Machine-learning estimates, not calculations

ML-predicted r2SCAN+rVV10 predicts that cubic HfB12 (100) deposited on β-Co (100) has a work of separation W_sep of 4.73 J/m^2.
ML-predicted r2SCAN+rVV10 gives face-centered cubic Al (111) deposited on cubic Co3O4 (111) (remark: this method failed a lab check: work of separation) a work of separation W_sep of 3.79 J/m^2.
ML-predicted r2SCAN+rVV10 predicts that P63/mmc V2AlC(0001) on P63/mmc BaAgSb(0001) (remark: this method failed a lab check: work of separation) has a work of separation W_sep of 0.82 J/m^2.
ML-predicted r2SCAN+rVV10 predicts that cubic perovskite KMgH3 (100) deposited on tetragonal AgLaOS (001) has a work of separation W_sep of 1.03 J/m^2.
ML-predicted r2SCAN+rVV10 gives body-centered cubic Ag3PO4 (110) deposited on cubic MgAl2O4 (110) a work of separation W_sep of 1.22 J/m^2.
ML-predicted r2SCAN+rVV10 predicts that hexagonal NbSi2 (10-11) deposited on trigonal SrZn2P2 (0001) (remark: this method failed a lab check: work of separation) has a work of separation W_sep of 1.52 J/m^2.
ML-predicted r2SCAN+rVV10 gives cubic Laves phase YRh2 (110) deposited on Co2Si-type Ni2Ge (100) a work of separation W_sep of 3.35 J/m^2.
ML-predicted r2SCAN+rVV10 predicts that trigonal SiTe2 (01-11) deposited on face-centered cubic Rh (100) has a work of separation W_sep of 3.26 J/m^2.
ML-predicted r2SCAN+rVV10 gives hexagonal Nb4AlC3 (0001) deposited on trigonal SiO2 (10-10) (remark: this method failed a lab check: work of separation) a work of separation W_sep of 3.16 J/m^2.
ML-predicted r2SCAN+rVV10 predicts that D8m W5Si3 (100) deposited on cubic ScPt (110) has a work of separation W_sep of 2.39 J/m^2.
ML-predicted r2SCAN+rVV10 predicts that Pnma Ni2Si(001) on Fd-3m HfMo2(100) has a work of separation W_sep of 5.01 J/m^2.
ML-predicted r2SCAN+rVV10 gives Cmcm ZrGe2(001) on Fm-3m KCl(100) (remark: this method failed a lab check: work of separation) a work of separation W_sep of 0.38 J/m^2.
ML-predicted r2SCAN+rVV10 predicts that ζ-Fe2N-type W2C (101) deposited on hexagonal HfB2 (10-11) has a work of separation W_sep of 4.57 J/m^2.
ML-predicted r2SCAN+rVV10 predicts that hexagonal Pm (0001) deposited on hexagonal Ru7B3 (0001) has a work of separation W_sep of 4.37 J/m^2.
ML-predicted r2SCAN+rVV10 gives hexagonal Nb5N6 (0001) deposited on rhombohedral NiCl2 (0001) (remark: this method failed a lab check: work of separation) a work of separation W_sep of 0.83 J/m^2.
ML-predicted r2SCAN+rVV10 gives chalcopyrite CuAlTe2 (001) deposited on tetragonal AgIn5Se8 (001) a work of separation W_sep of 0.28 J/m^2.
ML-predicted r2SCAN+rVV10 gives I4/mcm Mo5Ge3(100) on I41/amd Zr9S2(001) a work of separation W_sep of 3.92 J/m^2.
ML-predicted r2SCAN+rVV10 predicts that cubic HfPdSn (100) deposited on cubic ZnTe (110) has a work of separation W_sep of 1.13 J/m^2.
ML-predicted r2SCAN+rVV10 predicts that Pm-3m Ni3Ge(110) on P6/mmm FeSn(20-21) has a work of separation W_sep of 3.25 J/m^2.
ML-predicted r2SCAN+rVV10 gives CaCu5-type ThIr5 (11-21) deposited on trigonal BeF2 (10-10) (remark: this method failed a lab check: work of separation) a work of separation W_sep of 1.09 J/m^2.
ML-predicted r2SCAN+rVV10 predicts that orthorhombic BaZnF4 (110) deposited on trigonal Si3N4 (10-10) has a work of separation W_sep of 1.94 J/m^2.
ML-predicted r2SCAN+rVV10 gives orthorhombic Ge2ON2 (100) deposited on rhombohedral CaPdF6 (11-20) a work of separation W_sep of 1.46 J/m^2.
ML-predicted r2SCAN+rVV10 predicts that cubic LaNi2 (111) deposited on rhombohedral Pt2Te3 (0001) has a work of separation W_sep of 1.65 J/m^2.
ML-predicted r2SCAN+rVV10 predicts that rhombohedral TlErS2 (0001) deposited on cubic BAs (111)B has a work of separation W_sep of 0.3 J/m^2.
ML-predicted r2SCAN+rVV10 gives A15 Nb3Te (110) deposited on hexagonal Pt2Ge (10-10) a work of separation W_sep of 5.26 J/m^2.
ML-predicted r2SCAN+rVV10 gives Fm-3m La(111) on Pm-3m ErMg(100) a work of separation W_sep of 1.88 J/m^2.
ML-predicted r2SCAN+rVV10 gives orthorhombic GdAlO3 (001) deposited on chalcopyrite AgAlTe2 (110) a work of separation W_sep of 0.97 J/m^2.
ML-predicted r2SCAN+rVV10 gives cubic ZnSe2 (110) deposited on SiC (110) (F-43m) a work of separation W_sep of 1.92 J/m^2.
ML-predicted r2SCAN+rVV10 gives hexagonal YCu5 (0001) deposited on cubic BP (110) (remark: this method failed a lab check: work of separation) a work of separation W_sep of 2.69 J/m^2.
ML-predicted r2SCAN+rVV10 predicts that orthorhombic Nb3B4 (001) deposited on orthorhombic CaTiO3 (100) (remark: this method failed a lab check: work of separation) has a work of separation W_sep of 2.55 J/m^2.
ML-predicted r2SCAN+rVV10 predicts that antifluorite Rh2P (110) deposited on B2 TlCl (110) (remark: this method failed a lab check: work of separation) has a work of separation W_sep of 0.96 J/m^2.
ML-predicted r2SCAN+rVV10 gives Pm-3n Mo3Ga(110) on I4/mcm Nb5Ge3(110) a work of separation W_sep of 5.1 J/m^2.